Compound & Space group & Functional & Heat of formation [eV per atom] \\
\hline
N3Pt4Ru & I4/mmm & ML-r2SCAN & 0.26 \\